formula & symmetry & functional & estimated lowest direct energy gap with spin–orbit effects [eV] \\
\hline
TlAgCaF₆ & P4₂nm & ML-r2SCAN & 1.31 \\
ordered CsI₀.₆₂₅Br₀.₃₇₅ & P1 & ML-HSE06 & 4.66 \\